Within ML-r²SCAN+rVV10, amorphous HfLaBaTiON (24.2 at.% Hf, 8.6 at.% La, 2.6 at.% Ba, 1.9 at.% Ti, 53.4 at.% O and 9.4 at.% N) (remark: a learned potential made the glass) is found to have a mass density of 8.09 g cm⁻³. Within ML-r²SCAN+rVV10, amorphous Si-Hf-O (cation ratio Si:Hf = 71:29) (remark: a learned potential made the glass) is found to have a mass density of 3.98 g cm⁻³.